compound	functional	remark	result
amorphous Hf0.58Al0.42O1.79	ML-r²SCAN	a learned potential made the glass	static dielectric constant 15.0
Bi(0001)/MgSiN2(100) stack	ML-r2SCAN+rVV10 with HSE06 band edges	-	n-type Schottky barrier 3.26 eV